CrMn2GeN [P4/mmm, #123] / ML-r2SCAN meta-GGA / shear modulus: 68 GPa
Cs2CaPaSe4 [P2/m, #10] / ML-r2SCAN meta-GGA / electronic permittivity by r2SCAN: 4.87
Sr2LaGeN [Pnma, #62] / ML-r2SCAN meta-GGA / electronic permittivity by r2SCAN: 13.9
Po4GePI [Fdd2, #43] / ML-r2SCANh / predicted band gap: 0.75 eV
V2O3(SO3)2 [P21/c, #14], molybdenum-on-vanadium substitution (Mo(V)) / ML-r2SCAN+rVV10 with HSE06 band edges (remark: further charges may be stable) / transition level above valence band (+1/0): 1.97 eV
bilayer ZrTe4Br / ML-r2SCAN+rVV10 (remark: this method failed a lab check) / work of separation: 0.305 J/m²
CuMgBeAlS4 [Pc, #7] / ML-r2SCAN meta-GGA (remark: without LO-TO splitting) / highest zone-center phonon: 524 cm⁻¹
a-Si0.9Mg0.1O1.16N0.5 on GaN / ML-r2SCAN with hybrid band edges (remark: a learned potential made the glass; this method failed a lab check) / electron barrier: 3.23 eV
YbCaB5O10 [P21/c] / ML-r2SCAN+U / hole mass: 17.5 m_e
melt-quenched amorphous Se74Ge15In11 / ML-r2SCAN+rVV10 (remark: a learned potential made the glass) / formation energy: -0.21 eV/atom
SrPt4Sn12 [I41/amd, #141] / ML-r2SCAN meta-GGA / plasma frequency: 3.15 eV
YTiO3Cl [C2/m, #12], at 300 K / ML-r2SCAN meta-GGA / isotopically pure lattice thermal conductivity: 3.7 W/(m K)